# Output of a DFT surrogate for materials that may not exist (not simulated directly)

When NASICON-type silver titanium phosphate is calculated with ML-r²SCAN + SOC, the r2SCAN Eg w/ SOC is 2.31 eV.